Estimated by a model fitted to DFT

CrSb (0001)/Co2FeAl (110) junction | surrogate r²SCAN+rVV10 | work of separation: 2.93 J/m2
R-3m CdCl2(0001) on I4/mmm Sr4As2O(001) | surrogate r²SCAN+rVV10 | work of separation: 0.27 J/m2